Q: What does ML-r2SCAN give for Mg$_3$Ni$_2$Cu [No. 123]?
A: The dip reflectance is 54.2 %.

Task: estimate the ML-r2SCAN result for La$_5$Ge$_3$P [No. 193].
Answer: dip reflectance 41.1 %

Q: What does ML-r2SCAN give for VMgPtGa [F-43m]?
A: The dip reflectance is 39.0 %.

Task: estimate the ML-r2SCAN result for LaInPd2N [Cmmm].
Answer: dip reflectance 37.4 %